According to ML-HSE06, LaGaAl$_{34}$N$_{36}$ [Amm2] has a predicted band-gap energy of 4.4 eV.

At the ML-HSE06 level, Y3MgONS3 [P21/m] shows a predicted band-gap energy of 2.6 eV.

According to ML-HSEsol, CsPaS$_3$ [Cmcm] has a predicted band-gap energy of 2.3 eV.

According to ML-GW (G0W0 from r²SCAN), CaYInCl6 [P-31c] has a predicted band-gap energy of 5.9 eV.

According to ML-HSE06, Sc$_2$Ge$_2$O$_7$ [P4$_1$2$_1$2] has a predicted band-gap energy of 6.0 eV.

At the ML-HSE06 level, CeMg$_3$P$_4$ [Cmc2$_1$] shows a predicted band-gap energy of 0.9 eV.

According to ML-DD-r²SCANH with spin-orbit coupling, Lu(SeO$_3$)F [P2$_1$/c] has a predicted band-gap energy of 7.3 eV.

According to ML-HSE06+D3, NbNOF$_6$ [I2$_1$3] has a predicted band-gap energy of 5.5 eV.

According to ML-HSE06, CeTiFeB$_6$ [C2/m] has a predicted band-gap energy of 0.0 eV.

According to ML-HSE06, Mg$_3$V$_2$O$_8$ [R$\bar{3}$m] has a predicted band-gap energy of 5.0 eV.

At the ML-HSE06 level, Tl$_3$Sc$_5$O$_{12}$ [P$\bar{1}$] shows a predicted band-gap energy of 2.8 eV.

At the ML-HSE06 level, La$_5$Ge$_2$C$_2$ [Pnma] shows a predicted band-gap energy of 0.0 eV.

According to ML-HSE06, Sm$_3$Al$_7$Se$_2$S$_3$F$_{20}$ [P2$_1$/c] (remark: 4f levels left out) has a predicted band-gap energy of 3.6 eV.

According to ML-evGW0, HgZn$_2$S$_3$ [Cc] has a predicted band-gap energy of 2.4 eV.

At the ML-HSE06 level, YMg5Ir2 [R-3] shows a predicted band-gap energy of 0.0 eV.

At the ML-HSE06 level, Fr$_2$Be$_3$S$_4$ [Ibam] shows a predicted band-gap energy of 4.2 eV.

At the ML-HSE06 level, Ba$_5$SnI$_4$ [I4/m] shows a predicted band-gap energy of 0.0 eV.

According to ML-HSE06, CsBi$_2$VO$_6$ [Pca2$_1$] has a predicted band-gap energy of 3.9 eV.

At the ML-DD-r²SCANH level, Ba$_3$WN$_4$ [Pmn2$_1$] shows a predicted band-gap energy of 3.1 eV.

At the ML-HSE06 level, K$_2$Au(SO$_4$)F$_3$ [Pbcn] shows a predicted band-gap energy of 4.1 eV.

At the ML-HSE06 level, Ni2Se3O6 [P-1] shows a predicted band-gap energy of 2.9 eV.

At the ML-HSE06 level, Al2Re2O9 [P-1] shows a predicted band-gap energy of 1.0 eV.

According to ML-HSE06, ZrVCl$_6$ [C2/m] has a predicted band-gap energy of 2.5 eV.

According to ML-G0W0 with spin-orbit coupling, HgPt$_3$S$_4$ [P4$_2$/mmc] has a predicted band-gap energy of 1.0 eV.

At the ML-HSE06 level, Mg$_2$Fe$_3$RhO$_8$ [P2$_1$2$_1$2$_1$] shows a predicted band-gap energy of 2.6 eV.

According to ML-HSE06, Na$_2$CdF$_4$ [Fd$\bar{3}$m] has a predicted band-gap energy of 6.1 eV.

According to ML-HSE06, KScW2O8 [P2/c] has a predicted band-gap energy of 5.0 eV.

At the ML-GW (G0W0 from r²SCAN) level, Cs$_2$CdPdCl$_6$ [I4/mmm] shows a predicted band-gap energy of 2.5 eV.

According to ML-HSE06, V$_{15}$Si$_8$O$_{52}$(NbO$_4$) [R3] has a predicted band-gap energy of 3.5 eV.

According to ML-HSE06, C9H15ClP2O3 [P21] has a predicted band-gap energy of 5.8 eV.

According to ML-HSE06, Sr$_2$PaSb$_2$P [Pca2$_1$] has a predicted band-gap energy of 0.9 eV.

At the ML-HSE06 level, Sm$_2$TiMo$_3$O$_{14}$ [I$\bar{4}$] (remark: 4f levels left out) shows a predicted band-gap energy of 4.7 eV.